Predictions of a model fitted to DFT for real and hypothetical materials.

Crystal & Symmetry & System & Functional & Remark & Result \\
\hline
Ga$_{4}$V$_{2}$O$_{9}$ & C2/c & - & ML-r2SCAN+U & - & average linear thermal expansivity at T = 300 K 5.1 ppm/K \\
Hf$_{2}$TiN$_{3}$(121) & Immm & - & ML-r2SCAN & - & work function 2.25 eV \\
Fe6AlSi & P4/mmm & (102) surface & ML-r2SCAN & - & surface energy 2.31 J m⁻² \\
sodium octahydrotriborate (NaB$_{3}$H$_{8}$) & Pmn2$_{1}$ & - & ML-r2SCAN+rVV10 & without LO-TO splitting & highest optical phonon frequency at Γ 2673 cm⁻¹ \\
Ti3Hf on amorphous SiO2 & - & - & ML-r2SCAN & a learned potential made the glass; this method failed a lab check & effective work function 3.73 eV \\
Hg$_{2}$GeSiP$_{4}$ & I$\bar{4}$ & N$_\text{Si}$ center & ML-r2SCAN+rVV10 with HSE06 band edges & further charges may be stable & (+/0) CTL above the VBM 0.83 eV \\
In$_{2}$NbO$_{6}$(111) & P$\bar{4}$m2 & - & ML-r2SCAN & - & work function 6.57 eV \\
amorphous As27N27Te46 & - & - & an ML model of a learned potential & - & density (d) 4.99 g cm⁻³ \\
Ga$_{9}$Te$_{82}$Se$_{9}$ glass & - & - & ML-r2SCAN+rVV10 & a learned potential made the glass & modulus of elasticity 19.9 GPa \\
LaWSbO$_{6}$(110) & Pca2$_{1}$ & from the bulk band edges & ML-HSE06 & - & ionization energy 6.85 eV \\
ScSb$_{3}$Te$_{6}$ & P2$_{1}$/m & at 300 K & ML-r2SCAN+rVV10 & - & lattice contribution to thermal conductivity in the isotopically pure limit 0.77 W/mK \\
Pmmm KAuO2(010) on Fm-3m SrF2(110) & - & - & ML-r2SCAN+rVV10 with HSE06 band edges & - & valence band offset of KAuO$_{2}$ with respect to SrF$_{2}$ 3.81 eV \\
Ba$_{5}$GeSi$_{2}$ & I4/mcm & - & ML-r2SCAN & - & estimated band-gap energy 0.00 eV \\
La in Co at 400 K & - & - & ML-r2SCAN & - & free energy of solute segregation to grain boundaries -1.97 eV \\
Ag$_{2}$Ga$_{2}$SeS$_{3}$ & C2 & - & ML-r2SCAN & - & electron band mass 0.171 m_0 \\
zirconium dioxide (ZrO$_{2}$) & I4$_{1}$/amd & Va$_\text{Zr}$ (q = 0) center, Zr-rich & ML-r2SCAN & - & E$_{form}$ 16.14 eV \\